Please note that all values here are machine-learned estimates of the indicated method's results, not actual calculations or measurements. Some random noise has been added.

The short answer is that the surrogate HSE06 complex binding energy (sum of the two neutral formation energies minus that of the neutral pair) for the V_O defect and a single Nb interstitial on neighbouring sites in β-Ga2O3 is 1.7 eV.
The surrogate HSE06 prediction for the binding energy (drop in energy from two distant neutral defects to one neutral pair) of a pair of adjacent defects in hexagonal La2O3 comprising a single Bi atom replacing O and one P atom in place of a host La atom is about 3.9 eV.
[surrogate HSE06] The pairwise binding energy for one W atom in an interstitial position as a nearest neighbour of interstitial Sc in WSe2 (P63/mmc) (remark: all defects neutral) is 0.29 eV.
The surrogate HSE06 prediction for the defect-pair binding energy of a complex of one S atom in place of a host O atom and a single Zn interstitial at nearest-neighbour separation in La2O3 (P-3m1) (remark: all defects neutral) is 0.7 eV.
Property: pair binding energy; system: a single Mg atom replacing Mo directly beside N on the S sublattice in MoS2 (P63/mmc) (remark: all defects neutral); surrogate HSE06 value: 0.9 eV.
For interstitial Au in the first coordination shell of substitutional N on the S site in WS2 (P63/mmc) (remark: all defects neutral), we find the surrogate HSE06 pair binding energy to be 1.8 eV.
Surrogate HSE06 puts the neutral-state binding energy for α-Al2O3 containing P at a site normally held by O and substitutional Si on the O site as nearest neighbours at about 2.5 eV.
For the binding energy (cost of moving the two defects far apart, all species neutral) of a pair of adjacent defects in orthorhombic Si2N2O comprising the Ge_Si substitutional defect and an extra Pt atom between lattice sites, surrogate HSE06 yields 1.1 eV.
